{"compound": "YRu5Zn4", "space_group": "P4/mmm", "method": "ML-r2SCAN", "resistivity times mean free path along worst axis [×10⁻¹⁶ Ω m²]": 28.6}
{"compound": "rhombohedral InLa12Pt5", "space_group": "R-3m", "method": "ML-r²SCAN+rVV10", "resistivity times mean free path along worst axis [×10⁻¹⁶ Ω m²]": 33.9}
{"compound": "tetragonal Al4Cu4Ni10Si3Zr2", "space_group": "I4/mmm", "method": "ML-r2SCAN", "resistivity times mean free path along worst axis [×10⁻¹⁶ Ω m²]": 35.5}
{"compound": "orthorhombic FeGa5Ru6", "space_group": "Cmmm", "method": "ML-r2SCAN", "resistivity times mean free path along worst axis [×10⁻¹⁶ Ω m²]": 15.0}
{"compound": "tetragonal AlCaCuSi2", "space_group": "I-4m2", "method": "ML-r2SCAN", "resistivity times mean free path along worst axis [×10⁻¹⁶ Ω m²]": 27.8}
{"compound": "tetragonal Mn3PtZn4", "space_group": "P4/mmm", "method": "ML-r2SCAN", "resistivity times mean free path along worst axis [×10⁻¹⁶ Ω m²]": 20.0}
{"compound": "tetragonal In2La2Pd16Sc3Y9", "space_group": "P4/mmm", "method": "ML-r2SCAN", "resistivity times mean free path along worst axis [×10⁻¹⁶ Ω m²]": 20.7}
{"compound": "Nb3Sn2", "space_group": "P4/mbm", "method": "ML-r2SCAN", "resistivity times mean free path along worst axis [×10⁻¹⁶ Ω m²]": 26.6}
{"compound": "AlMg3Nb8", "space_group": "R3m", "method": "ML-r2SCAN", "resistivity times mean free path along worst axis [×10⁻¹⁶ Ω m²]": 15.6}
{"compound": "hexagonal Ni4Sc3Si2", "space_group": "P-62m", "method": "ML-r2SCAN", "resistivity times mean free path along worst axis [×10⁻¹⁶ Ω m²]": 27.8}
{"compound": "hexagonal Hf2NNbZr", "space_group": "P63mc", "method": "ML-r2SCAN", "resistivity times mean free path along worst axis [×10⁻¹⁶ Ω m²]": 19.4}
{"compound": "Nb4Mg5Cu", "space_group": "P4/mmm", "method": "ML-r2SCAN", "resistivity times mean free path along worst axis [×10⁻¹⁶ Ω m²]": 41.9}
{"compound": "tetragonal Al2NiSr2Zn", "space_group": "P-4m2", "method": "ML-r2SCAN", "resistivity times mean free path along worst axis [×10⁻¹⁶ Ω m²]": 42.6}
{"compound": "orthorhombic La2NaPd3", "space_group": "Cmcm", "method": "ML-r2SCAN", "resistivity times mean free path along worst axis [×10⁻¹⁶ Ω m²]": 32.6}
{"compound": "rhombohedral Ni5Ti3", "space_group": "R3m", "method": "ML-r2SCAN", "resistivity times mean free path along worst axis [×10⁻¹⁶ Ω m²]": 24.2}
{"compound": "orthorhombic Au8Sr3V3", "space_group": "Immm", "method": "ML-r2SCAN", "resistivity times mean free path along worst axis [×10⁻¹⁶ Ω m²]": 53}
{"compound": "monoclinic Ca5Sb", "space_group": "C2/m", "method": "ML-r2SCAN", "resistivity times mean free path along worst axis [×10⁻¹⁶ Ω m²]": 53}
{"compound": "hexagonal CuNi18Sn4Zn6", "space_group": "P6mm", "method": "ML-r2SCAN", "resistivity times mean free path along worst axis [×10⁻¹⁶ Ω m²]": 21.1}
{"compound": "triclinic Ca3Cd4Ni2", "space_group": "P-1", "method": "ML-r2SCAN", "resistivity times mean free path along worst axis [×10⁻¹⁶ Ω m²]": 22.3}
{"compound": "hexagonal CeGa4", "space_group": "P-62m", "method": "ML-r2SCAN", "resistivity times mean free path along worst axis [×10⁻¹⁶ Ω m²]": 36.9}
{"compound": "orthorhombic Ga3Rh3Ti2", "space_group": "Pmmm", "method": "ML-r2SCAN", "resistivity times mean free path along worst axis [×10⁻¹⁶ Ω m²]": 21.1}
{"compound": "trigonal Ba4Cr2La4Ni3O20", "space_group": "P-3", "method": "ML-r²SCAN+U", "resistivity times mean free path along worst axis [×10⁻¹⁶ Ω m²]": 269}
{"compound": "tetragonal Mn2NbRu5Sc2", "space_group": "P4/mbm", "method": "ML-r2SCAN", "resistivity times mean free path along worst axis [×10⁻¹⁶ Ω m²]": 28.6}
{"compound": "tetragonal CrIn2MoRh4Ta4", "space_group": "P4/mmm", "method": "ML-r2SCAN", "resistivity times mean free path along worst axis [×10⁻¹⁶ Ω m²]": 59}